Machine-learning estimates (not simulated directly):

Compound, Theory, Interface energy [J/m²]
RhSb on an AlN (000-1) substrate, ML-r2SCAN, 2.30
Fe3Ge on a GaP (001) substrate, ML-r2SCAN, 1.89
Ga on a H-terminated diamond (111) substrate, ML-r2SCAN, -0.37
ZrCr2 on a Cd2SeTe (001) substrate, ML-r2SCAN, 0.02
Zr5Pb3 on an AlGaSb2 (110) substrate, ML-r2SCAN, 0.05
Nb5Si3 on an InAs (001) substrate, ML-r2SCAN, 0.90
Au3Cu on 4H-SiC(0001), ML-r2SCAN, 1.40
ScP on a Ga2AsP (001) substrate, ML-r2SCAN, 0.88